Approximate values from a learned model for possibly hypothetical materials (not first-principles results)

ML-DFT-r2SCAN gives Ba₂Rh₃AgSn₄ (P-4m2) a reflectance (450 nm) of 44.1 %.

ML-DFT-r2SCAN predicts that ZnZr5 (C2/m) has a reflectance (450 nm) of 56.2 %.

ML-DFT-r2SCAN predicts that ScHf₂NiIr₂Al₃ (Amm2) has a reflectance (450 nm) of 52.2 %.

ML-DFT-r2SCAN predicts that ZrCuCd (P4/nmm) has a reflectance (450 nm) of 58.2 %.

ML-DFT-r2SCAN predicts that La2NbAg (Pmma) has a reflectance (450 nm) of 58.7 %.

ML-DFT-r2SCAN predicts that YAuGe (P-62m) has a reflectance (450 nm) of 51.4 %.

ML-DFT-r2SCAN gives Ni₃Sn₂Si₂ (P2₁/m) a reflectance (450 nm) of 53.7 %.

ML-DFT-r2SCAN gives La8Rh3Ir (Cm) a reflectance (450 nm) of 44.7 %.

ML-r2SCAN+rVV10 predicts that Zn₂Bi (Fmmm) has a reflectance (450 nm) of 75.3 %.

ML-DFT-r2SCAN gives CrMn₂La₉ (P4/mmm) a reflectance (450 nm) of 62.4 %.

ML-DFT-r2SCAN predicts that Sc₆RhInTe (P3) has a reflectance (450 nm) of 41.9 %.

ML-DFT-r2SCAN predicts that Sc₂SbTe₃ (P-3m1) has a reflectance (450 nm) of 44.3 %.

ML-DFT-r2SCAN gives Ho₆Ge₆IrAu₃ (I-4m2) a reflectance (450 nm) of 46.8 %.

ML-DFT-r2SCAN gives Hf₃Ir₂Pb₃ (P-62m) a reflectance (450 nm) of 51.6 %.

ML-DFT-r2SCAN predicts that LaLuZn (P4/nmm) has a reflectance (450 nm) of 58.7 %.

ML-DFT-r2SCAN gives Sc₂ZnGa₃ (P3m1) a reflectance (450 nm) of 50.8 %.